Rough figures, taken from calculations and perturbed at random.

Checked the approximate DFT-r2SCAN upper-bound migration barrier for 3D percolation for ruthenium interstitial migration in TiO2 (P42/mnm, #136, rutile, charge state +2) (remark: The test that the top is a first-order saddle didn't settle) and got 3.23 eV.
Applied to the hexagonal MoS2(0001)/CuInTe2(103) interface, approximate r2SCAN+rVV10 with HSE06 band edges gives the band offset CBM(MoS2) − CBM(CuInTe2) as about -0.62 eV.
The approximate HSE06 + SOC data give the segregation energy with respect to a bulk site for the Sb-on-Si defect in atomic layer 4 (site 1, next to 4 Si atoms) of the Si/amorphous Ti0.33Si0.67 junction, sample 3 as about -0.7 eV.
Question: For manganese interstitial migration in ZnO (charge state +2, unpaired electrons: 5), what is the migration energy (E_m) for three-dimensional transport in approximate DFT-r2SCAN? Answer: about 0.15 eV.
The approximate DFT-r2SCAN data give the (+/−) defect level above the top of the valence band for a lanthanum dopant on a strontium site neighboring a strontium vacancy in tetragonal SrTiO3 (remark: sensitive to the host's soft mode; the perfect host can distort, which the reference lacks; La_Sr–v_Sr(+1) has rearranged away from the named sites; the host may rearrange around La_Sr–v_Sr(+1)) as about -0.5 eV.
Next is the ZrSe3(001)/ScNiBi(110) interface, where approximate r2SCAN+rVV10 with HSE06 band edges puts the band offset CBM(ZrSe3) − CBM(ScNiBi) at about -0.1 eV.
With exchange and correlation described by approximate DFT-HSE06, the binding energy of the complex (neutral defects, positive means attraction) for Al on Zr's site next to interstitial H in monoclinic ZrO2 (P21/c) is about 5.18 eV.
The entry for Sc migration by the vacancy mechanism in GaAs (F-43m, zinc-blende, on Ga's site, paired with a vacancy of Ga, charge -3) records the approximate DFT-HSE06 migration energy (E_m) for three-dimensional transport as about 2.03 eV.
If approximate DFT-r2SCAN is used for the Pt host with Na solute at T = 550 K, the resulting ΔE_seg (deepest site) is -0.6 eV.
Note that the approximate DFT-HSE06 change in the band discontinuities ΔE_v and ΔE_c (In0.25Ga0.75N minus GaN) for the Fe-for-Ga or Fe-for-In substitution at the heterointerface of In0.25Ga0.75N on (0001)-oriented GaN (2.85 × 10¹⁴ atoms per square centimeter) (remark: a nearly equal site gives another shift) is -0.02 eV.
The approximate PBE0 value of the (3−/4−) defect level above the top of the valence band for a calcium dopant on a gallium site neighboring a gallium vacancy in β-Ga2O3 (remark: Ca_Ga–v_Ga(-3) may not be converged; Ca_Ga–v_Ga(-4) may not be converged; Ca_Ga–v_Ga can rearrange into a lower defect) is 2.74 eV.
